1. (110) ordered Zr0.5Hf0.5 surface in No. 123: ML-r2SCAN meta-GGA electron work function 3.89 eV